Machine-learning estimates for known or invented materials

According to ML-r2SCAN+rVV10, a tetragonal FePd(101)/cubic ZnS(100) stack (remark: this method failed a lab check) has a work of separation of 1.80 J/m2.